Estimated by a model fitted to DFT

beta-Ga2O3 (space group C2/m), P on O's site next to Si on Ga's site
functional: ML-estimated HSE06
binding energy (positive if they attract) (between neutral defects): 1.93 eV